Estimates, from a fitted model

For each compound: ML-estimated band gap energy [eV]; ML-estimated melting point T_m [kelvin]; ML-estimated static dielectric constant
SrBrCl is 6.66 1027 8.2
ZrCo0.4Ni0.6O3 is 2.90 2021 17.2
In4Ag2S7 is 1.73 1216 13.2
K2Ag3Bi3S7 is 1.22 974 35.0
AgCu2PS4 is 2.44 1055 9.1
CsSr0.98Hg0.02Cl3 is 7.11 1066 7.5
Zn0.13Cd2.87P2 is 0.75 1089 19.8
Cd0.08Zn0.92S is 3.44 1753 8.4